{"compound": "Sc6WO12", "space_group": "R-3", "method": "ML-r2SCAN", "direction-averaged phonon thermal conductivity of the isotopically pure crystal at room temperature from the Boltzmann transport equation with r2SCAN [W/(m·K)]": 5.6}
{"compound": "K4BaSr3Sb3AsO12", "space_group": "R3", "system": "temperature: 300", "method": "ML-r2SCAN", "direction-averaged phonon thermal conductivity of the isotopically pure crystal at room temperature from the Boltzmann transport equation with r2SCAN [W/(m·K)]": 0.70}
{"compound": "V2Zn2Fe5O14", "space_group": "Pm", "system": "at 300 K", "method": "ML-r2SCAN+U", "monoisotopic lattice thermal conductivity [W/(m·K)]": 4.3}
{"compound": "Ba3YGaS6", "space_group": "R-3c", "system": "at 300 K", "method": "ML-r2SCAN+rVV10", "monoisotopic lattice thermal conductivity [W/(m·K)]": 1.84}
{"compound": "NaAsTe2", "space_group": "C2/c", "system": "at 300 K", "method": "ML-r2SCAN", "monoisotopic lattice thermal conductivity [W/(m·K)]": 0.73}
{"compound": "CdIn2SiAs4", "space_group": "I-42m", "system": "temperature: 300", "method": "ML-r2SCAN+rVV10", "direction-averaged phonon thermal conductivity of the isotopically pure crystal at room temperature from the Boltzmann transport equation with r2SCAN [W/(m·K)]": 9.4}
{"compound": "CaPaAl2AsO5", "space_group": "P-4", "system": "at 300 K", "method": "ML-r2SCAN", "monoisotopic lattice thermal conductivity [W/(m·K)]": 4.3}
{"compound": "Ga3Se4", "space_group": "Amm2", "system": "at 300 K", "method": "ML-r2SCAN+rVV10", "monoisotopic lattice thermal conductivity [W/(m·K)]": 4.4}
{"compound": "Fr2CdGeTe4", "space_group": "I-42m", "method": "ML-r2SCAN+rVV10", "direction-averaged phonon thermal conductivity of the isotopically pure crystal at room temperature from the Boltzmann transport equation with r2SCAN [W/(m·K)]": 0.72}
{"compound": "PdSiTeO6", "space_group": "P312", "system": "temperature: 300", "method": "ML-r2SCAN", "direction-averaged phonon thermal conductivity of the isotopically pure crystal at room temperature from the Boltzmann transport equation with r2SCAN [W/(m·K)]": 19.5}
{"compound": "PdPt2S3", "space_group": "Pmmm", "system": "at 300 K", "method": "ML-r2SCAN+rVV10", "monoisotopic lattice thermal conductivity [W/(m·K)]": 52}
{"compound": "Be3Bi2Te6", "space_group": "R3", "method": "ML-r2SCAN", "direction-averaged phonon thermal conductivity of the isotopically pure crystal at room temperature from the Boltzmann transport equation with r2SCAN [W/(m·K)]": 1.70}
{"compound": "AgIn3P2Te2", "space_group": "P-4m2", "system": "at 300 K", "method": "ML-r2SCAN+rVV10", "monoisotopic lattice thermal conductivity [W/(m·K)]": 1.98}
{"compound": "Mg2SnSeS2", "space_group": "Cmc21", "system": "at 300 K", "method": "ML-r2SCAN", "monoisotopic lattice thermal conductivity [W/(m·K)]": 3.3}
{"compound": "CuGaBrI3", "space_group": "P1", "system": "at 300 K", "method": "ML-r2SCAN+rVV10", "monoisotopic lattice thermal conductivity [W/(m·K)]": 0.82}
{"compound": "PdAsSe", "space_group": "P21/c", "system": "at 300 K", "method": "ML-r2SCAN", "monoisotopic lattice thermal conductivity [W/(m·K)]": 7.8}
{"compound": "Sc3NSe3", "space_group": "Pnma", "system": "at 300 K", "method": "ML-r2SCAN", "monoisotopic lattice thermal conductivity [W/(m·K)]": 2.80}
{"compound": "MnHfSe3", "space_group": "Ama2", "system": "temperature: 300", "method": "ML-r2SCAN+rVV10", "direction-averaged phonon thermal conductivity of the isotopically pure crystal at room temperature from the Boltzmann transport equation with r2SCAN [W/(m·K)]": 1.77}
{"compound": "SrSiTeO6", "space_group": "P-31c", "method": "ML-r2SCAN", "direction-averaged phonon thermal conductivity of the isotopically pure crystal at room temperature from the Boltzmann transport equation with r2SCAN [W/(m·K)]": 10.8}
{"compound": "Ca2AlMoO5", "space_group": "Cc", "system": "at 300 K", "method": "ML-r2SCAN+U", "monoisotopic lattice thermal conductivity [W/(m·K)]": 3.23}
{"compound": "BaSn5Te11", "space_group": "P321", "method": "ML-r2SCAN", "direction-averaged phonon thermal conductivity of the isotopically pure crystal at room temperature from the Boltzmann transport equation with r2SCAN [W/(m·K)]": 0.37}
{"compound": "Y2MgSe4 spinel", "method": "ML-r2SCAN", "direction-averaged phonon thermal conductivity of the isotopically pure crystal at room temperature from the Boltzmann transport equation with r2SCAN [W/(m·K)]": 5.7}
{"compound": "Sr2CaTe3", "space_group": "P-3m1", "system": "temperature: 300", "method": "ML-r2SCAN+rVV10", "direction-averaged phonon thermal conductivity of the isotopically pure crystal at room temperature from the Boltzmann transport equation with r2SCAN [W/(m·K)]": 6.9}
{"compound": "Sr2CaH6", "space_group": "Immm", "system": "at 300 K", "method": "ML-r2SCAN", "monoisotopic lattice thermal conductivity [W/(m·K)]": 9.7}
{"compound": "Sc6BiIrS12", "space_group": "P212121", "system": "temperature: 300", "method": "ML-r2SCAN+rVV10", "direction-averaged phonon thermal conductivity of the isotopically pure crystal at room temperature from the Boltzmann transport equation with r2SCAN [W/(m·K)]": 1.73}
{"compound": "NiSnF6", "space_group": "R-3", "system": "at 300 K", "method": "ML-r2SCAN+U", "monoisotopic lattice thermal conductivity [W/(m·K)]": 7.7}
{"compound": "Cd3B2S6", "space_group": "R3", "method": "ML-r2SCAN", "direction-averaged phonon thermal conductivity of the isotopically pure crystal at room temperature from the Boltzmann transport equation with r2SCAN [W/(m·K)]": 1.78}
{"compound": "BaLa6Hf6S7O19", "space_group": "C2/m", "system": "at 300 K", "method": "ML-r2SCAN", "monoisotopic lattice thermal conductivity [W/(m·K)]": 4.4}
{"compound": "Mg2SrAs2", "space_group": "Pmc21", "method": "ML-r2SCAN+rVV10", "direction-averaged phonon thermal conductivity of the isotopically pure crystal at room temperature from the Boltzmann transport equation with r2SCAN [W/(m·K)]": 3.9}
{"compound": "Hf3TiO8", "space_group": "I-42m", "method": "ML-r2SCAN", "direction-averaged phonon thermal conductivity of the isotopically pure crystal at room temperature from the Boltzmann transport equation with r2SCAN [W/(m·K)]": 2.97}
{"compound": "Bi2S3 (bismuth sulfide)", "space_group": "C2/m", "system": "at 300 K", "method": "ML-r2SCAN+rVV10", "monoisotopic lattice thermal conductivity [W/(m·K)]": 1.32}